Calculated results with some random noise added

wurtzite AlN (space group P63mc), Zn on Al's site next to Zr on Al's site; approximate HSE06; binding energy (positive if they attract) (Zn_Al(-1) + Zr_Al(+1) → Zn_Al–Zr_Al(0)) 0.51 eV
HfZrO4, +3 state of the interstitial Ga atom, ordered ferroelectric; approximate r2SCAN; diffusion barrier (along [1 0 0]) 2.45 eV
ZnTe (space group F-43m), Al_Zn substitution next to aluminum in place of one zinc atom; approximate HSE06; energy lowering upon pairing, Al_Zn(+1) + Al_Zn(+1) → Al_Zn–Al_Zn(+2) -0.3 eV
m-HfO2, Ta_Hf substitution beside sulfur substituting for oxygen; approximate HSE06 (remark: a level of S_O–Ta_Hf may be missing); E(0/-1) − E_VBM 5.27 eV
zinc-blende ZnS (space group F-43m), nearest-neighbor pair of Al on the Zn site and Ag at a Zn site; approximate HSE06; +1/0 thermodynamic level (from VBM) 0.4 eV
2H-WS2 (space group P63/mmc), substitutional Mo on the W site as a nearest neighbour of an empty W lattice site; approximate HSE06; binding energy with pair and constituents neutral -0.31 eV
BN (space group P63/mmc), C(i)(-2), hexagonal; approximate r2SCAN; diffusion barrier (within the (0 0 1) plane) 1.43 eV
wurtzite GaN, extra F atom between lattice sites with a single C atom replacing N as its nearest neighbour; approximate HSE06 (remark: C_N–F_i(+1) can rearrange into a lower defect; the host may rearrange around C_N–F_i(+1); C_N–F_i can rearrange into a lower defect); location of ε(+1/0) above the valence band edge 1.12 eV
cubic CaF2, O on F's site next to interstitial F; approximate HSE06; binding energy (positive if they attract) (between neutral defects) 2.27 eV
zinc-blende InP (space group F-43m), C_P-Mg_In complex; approximate HSE06; binding energy (positive if they attract) (Fermi level at mid-gap) -0.29 eV
rhombohedral LaAlO3 (space group R-3c), missing lanthanum atom next to a V_O vacancy; approximate HSE06; +2/+1 transition level relative to the CBM (downward) 5.47 eV
hafnon, HfSiO4, vacancy-assisted N on O sites (with V_O) [+1]; approximate r2SCAN (remark: In r2SCAN a form with the empty site further from the guest, or the host further rearranged, lies up to 0.4 eV below the lowest compact form); migration enthalpy (along [1 0 0]) 1.83 eV
4H-SiC, complex formed by Al substituting for Si and vanadium substituting for Si; approximate HSE06; binding energy (positive if they attract) (Fermi level at the conduction band's bottom) -0.53 eV
C (space group Fd-3m), complex of S in place of one C atom and S substituting for C; approximate HSE06; ε(+2/+1) measured down from the conduction band edge 3.07 eV
monoclinic Ga2O3, nearest-neighbor pair of Sn on the Ga site and an Al atom occupying a Ga site; approximate HSE06; reaction energy gain for Al_Ga(0) + Sn_Ga(+1) → Al_Ga–Sn_Ga(+1) 0.12 eV
silicon, B on Si's site next to interstitial C; approximate HSE06; energy of the 0/-1 transition above the valence band top 0.97 eV
cubic Y2O3 (space group Ia-3), nearest-neighbor pair of a Si atom occupying an Y site and F in place of one O atom; approximate HSE06; binding energy evaluated at the host's own trapped hole's level 0.27 eV
rutile GeO2, empty O lattice site next to substitutional F on the O site; approximate HSE06; transition level above valence band (+3/+1) 2.43 eV
AlAs, Hf on the Al site paired with a Al vacancy, q = -2, zinc-blende; approximate HSE06; energy barrier for diffusion (excluding formation) (in all three dimensions) 1.97 eV
tetragonal rutile SnO2, Sb on the Sn sublattice directly beside one Nb atom in place of a host Sn atom; approximate HSE06; binding energy (positive if they attract) (Nb_Sn(+1) + Sb_Sn(+1) + e⁻ → Nb_Sn–Sb_Sn(+1)) 0.01 eV
hexagonal La2O3, complex of aluminum replacing a lanthanum atom and an extra, interstitial oxygen atom; approximate HSE06 (remark: the host may rearrange around Al_La–O_i(+2)); ε(+2/+1) above the valence band maximum 0.7 eV
InGaZnO4 (space group P2/m), substitutional Mg on the Zn site as a nearest neighbour of substitutional Sn on the Ga site, an ordered alloy; approximate HSE06; binding energy (positive if they attract) (between neutral defects) -0.06 eV
2H-MoS2 (space group P63/mmc), S vacancy in the first coordination shell of a single N atom replacing S; approximate HSE06; binding energy (positive if they attract) (between neutral defects) 0.66 eV
α-quartz SiO2 (space group P3221), V_O defect as a nearest neighbour of substitutional As on the Si site; approximate HSE06; complex binding energy for total charge 0 2.14 eV
theta-Al2O3, V_Al vacancy beside gallium at an aluminum site; approximate HSE06; binding energy (positive if they attract) (Ga_Al(0) + v_Al(-1) → Ga_Al–v_Al(-1)) -0.34 eV
rutile TiO2, Nb on Ti's site next to a vacancy of O; approximate HSE06 (remark: sensitive to the host's soft mode); neutral binding energy -0.09 eV
cubic In2O3, Ga_In-N_O pair; approximate HSE06; fixed-charge binding energy (q = +2) 1.05 eV
monoclinic ZrO2, vacancy on the O sublattice paired with Ga substituting for Zr at nearest-neighbour distance; approximate HSE06 (remark: the host may rearrange around Ga_Zr(+2)); binding energy (positive if they attract) (Fermi level at the host's own trapped hole's level) 1.15 eV
zinc-blende GaP, V_P vacancy; approximate HSE06 (remark: v_P(-3) can rearrange into a lower defect; v_P can rearrange into a lower defect; a lower state of v_P(-3) may be missing); ε(-1/-3) − E_V 2.04 eV
tetragonal SrTiO3, Mg on Ti's site next to a vacancy of Sr; approximate HSE06 (remark: sensitive to the host's soft mode; the perfect host can distort, which the reference lacks; Mg_Ti–v_Sr(-4) may not be converged); binding energy for E_F pinned at the conduction band's bottom -0.43 eV
cubic Sc2O3 (space group Ia-3), vacant O site beside an O vacancy; approximate HSE06; transition level below conduction band (+1/0) 0.97 eV
TiSi2 (space group Fddd), Ta_Ti–V_Ti complex, C54; approximate r2SCAN; migration enthalpy (in all three dimensions) 4.88 eV